Estimated by a model fitted to DFT

hexagonal Sc2O2S(0001) with a tetragonal Sn(110) overlayer was studied in estimated r2SCAN+rVV10 (remark: this method failed a lab check: work of separation), where its work of separation W_sep equals 0.35 J/m2.
Within estimated r2SCAN+rVV10, rhombohedral MoS2(0001) with a cubic ZrRu(111) overlayer (remark: this method failed a lab check: work of separation) is found to have a work of separation W_sep of 1.81 J/m2.
Pm-3m NbIr3(100) on C2/c Cu6Sn5(001) was studied in estimated r2SCAN+rVV10, where its work of separation W_sep equals 3.86 J/m2.
Within estimated r2SCAN+rVV10, Pnnm Pd2B(010) on Pa-3 RuTe2(100) (remark: this method failed a lab check: work of separation) is found to have a work of separation W_sep of 1.65 J/m2.